Estimated by a model fitted to DFT

When a complex of La replacing a Hf atom and Lu at a Hf site in ferroelectric orthorhombic HfO2 is calculated with estimated HSE06 (remark: shallow levels aren't counted), the transition level above valence band (+1/0) is 0.65 eV.